Machine-learning estimates, not calculations

Within surrogate r2SCAN, vacancy-mediated oxygen diffusion in Rh (Fm-3m) (fcc, on Rh's site, paired with a vacancy of Rh) is found to have a rate-limiting migration barrier of 1.1 eV. Ca(B) diffusing via V(B), q = -4 in BAs (F-43m) (zinc-blende) was studied in ML-estimated HSE06, where its migration enthalpy equals 3.94 eV. Interstitial Cu in the +2 charge state in wurtzite GaN was studied in ML-r2SCAN, where its migration energy equals 0.81 eV. Te on the Ta site paired with a Ta vacancy in bcc Ta was studied in estimated r2SCAN, where its kinetic barrier to long-range diffusion equals 1.12 eV. Interstitial S atoms in the -2 charge state in quartz-type GeO2 was studied in surrogate r2SCAN, where its migration barrier equals 0.46 eV. Interstitial Si atoms in the -2 charge state in ZrO2 (P21/c) (monoclinic) was studied in surrogate HSE06, where its kinetic barrier to long-range diffusion equals 2 eV. The interstitial B atom with charge 0 in Si (diamond-cubic) was studied in surrogate HSE06, where its long-range migration barrier equals 0.79 eV. Interstitial Bi atoms [-1] in ZrSiO4 (zircon-type) was studied in ML-HSE06, where its activation energy for migration equals 0.51 eV. Within ML-predicted r2SCAN, P interstitial carrying total charge +3 in AlN (wurtzite) is found to have a rate-limiting migration barrier of 1.48 eV. Diffusing W interstitials in charge state 0 in zinc-blende ZnTe was studied in ML-estimated r2SCAN, where its migration barrier equals 1.11 eV. Vacancy-mediated nitrogen diffusion in NiSi2 (Fm-3m) (fluorite-type, on Si's site, paired with a vacancy of Si) was studied in ML-estimated r2SCAN, where its migration energy equals 1.84 eV. Cr on Si moving with a neighbouring V_Si, q = +1 in SiC (P63mc) (4H) was studied in ML-estimated HSE06, where its diffusion barrier equals 6.05 eV. Si migration by the interstitial mechanism in MoS2 (P63/mmc) (bulk 2H, charge +4) was studied in ML-predicted HSE06, where its migration energy equals 1.57 eV. Within ML-estimated r2SCAN, Sc(Cd) diffusing via V(Cd) with charge -1 in zinc-blende CdTe is found to have a migration barrier of 1.47 eV. Within surrogate r2SCAN, the +3 state of the interstitial Pd atom in bixbyite Sc2O3 is found to have an activation energy for migration of 2.02 eV. Vacancy-mediated Cl_F (V_F partner) [+1] in CaF2 (fluorite-type) was studied in ML-predicted HSE06, where its diffusion barrier equals 1.62 eV. The +2 state of mobile interstitial Co in GaAs (F-43m) (zinc-blende) was studied in ML-predicted HSE06, where its hopping barrier for long-range diffusion equals 0.62 eV. Interstitially diffusing Pt, q = +4 in TiO2 (rutile) was studied in estimated HSE06, where its migration enthalpy equals 1.69 eV. Si atom at an interstitial site in charge state -2 in bixbyite Y2O3 was studied in ML-predicted r2SCAN, where its rate-limiting migration barrier equals 1.59 eV. In_i in charge state +1 in LaAlO3 (rhombohedral) was studied in surrogate HSE06, where its rate-limiting migration barrier equals 1.05 eV. Nb in interstitial configuration carrying total charge 0 in β-Si3N4 was studied in estimated r2SCAN, where its long-range migration barrier equals 0.87 eV. Within ML-r2SCAN, Hf migration by the vacancy mechanism in ZnS (F-43m) (zinc-blende, on Zn's site, paired with a vacancy of Zn, charge 0) is found to have a kinetic barrier to long-range diffusion of 1.57 eV. Within ML-r2SCAN, Cd in interstitial configuration [+2] in HfO2 (polar orthorhombic) is found to have an energy barrier for diffusion (excluding formation) of 1.63 eV. Interstitial Nb in charge state +4 in GaP (zinc-blende) was studied in ML-r2SCAN, where its hopping barrier for long-range diffusion equals 2.13 eV.